Properties predicted by machine learning for materials that may not exist (not calculations):

ML-r²SCAN+rVV10 gives the (11-20) Rh2Pt5 surface in #194 a surface energy of 2.31 J/m2.
ML-r2SCAN meta-GGA gives a neutral S vacancy defect in K3Sc5ZnCu2S11 in #8 (S-rich conditions) a defect formation energy of 3.61 eV.
ML-HSE06 with spin-orbit coupling where it matters, averaged at 300 K, over all directions gives Cd4PbSe3 in #140 a mean hole mass in HSE06 of 0.275 mₑ.
ML-r²SCAN+U predicts that RbMn2Fe2O7Cl in Pma2 (remark: without LO-TO splitting) has a top optical phonon of 772 cm-1.
ML-r²SCAN+U predicts that CdZn5O7 in P21/c has a mean electron mass of 0.34 m_e.
ML-r²SCAN+D3 gives amorphous Se-S-Si-Sb (12 at.% S, 10 at.% Si and 7 at.% Sb, balance Se) (remark: a learned potential made the glass) a predicted gap without tail states of 1.60 eV.
ML-r2SCAN meta-GGA predicts that the Al2O3/Mn3In interface (remark: a learned potential made the glass; this method failed a lab check) has an effective work function of 4.23 eV.
ML-r²SCAN+rVV10 with HSE06 band edges gives single-layer h-BN in contact with ZrC(100) (remark: this method failed a lab check) an electron barrier of 2.40 eV.
an ML model of a learned potential predicts that amorphous Si63Y27Ta10 oxide has a density of 3.58 g/cm³.
ML-r2SCAN meta-GGA predicts that CuGa2Al in I41 has a plasma frequency of 6.59 eV.
ML-r²SCAN+rVV10 predicts that a stack of two Nb2CS2 monolayers (remark: this method failed a lab check) has a work of separation of 0.384 J/m².
ML-r2SCAN meta-GGA gives Pr4Te3O in I4/mmm a bulk modulus of 67 GPa.
ML-r²SCAN+rVV10 predicts that the (10-14) Ba2PBr surface in #166 has an ionization energy of 3.27 eV.
ML-r²SCAN+rVV10 predicts that RbInAs4 in #5 has a predicted band gap of 1.28 eV.
ML-r²SCAN+U gives CoMnP4O12 in #15 an energy of formation of -2.33 eV/atom.
ML-r²SCAN+rVV10 gives amorphous SiBaTiON (21.9 at.% Si, 12.7 at.% Ba, 3.8 at.% Ti, 56 at.% O and 5.5 at.% N) (remark: a learned potential made the glass) a density of 3.78 g/cm³.
ML-r²SCAN+rVV10 gives Bi4Sb3Te in Pm a plasma frequency of 5.09 eV.
an ML model of the study of adsorption in HSE06 (starting from r²SCAN's structures) predicts that the (0 1 0) U2Ir6Au5Si4 surface in #115 has an adsorption energy of Cl by HSE06 of -0.61 eV.
ML-r2SCAN meta-GGA gives a dilute Ba impurity in Ni a heat of solution from its element of 5.00 eV.
ML-HSE06 hybrid DFT predicts that the (1 0 0) BaNd2S4 surface in #62 (from the bulk band edges) (remark: 4f levels left out) has an ionization energy of 5.03 eV.
ML-HSE06 hybrid DFT gives LiInTeS4 in Imm2 an electronic permittivity of 8.6.
ML-r²SCAN+rVV10 gives amorphous tin zinc tungsten oxide (Zn/(Sn+Zn+W) = 0.15, W/(Sn+Zn+W) = 0.11) (remark: a learned potential made the glass) a Young's modulus of 113 GPa.
ML-r²SCAN+rVV10 predicts that a neutral Cs vacancy defect in CsEuSiS4 in #19 (Cs-rich conditions) has a defect formation energy of 4.42 eV.
ML-r2SCAN meta-GGA gives Hf6Ir5Pd in #71 a plasma frequency of 4.88 eV.